Rough figures, taken from calculations and perturbed at random

{"compound": "corundum (Al₂O₃)", "system": "Ca–C complex (Ca(Al)–C(O))", "method": "approximate hybrid DFT (HSE06)", "remark": "C_O–Ca_Al(+5) may not be converged; the host may rearrange around C_O–Ca_Al(+3)", "Ec − ε(5+/3+) [eV]": 6.17}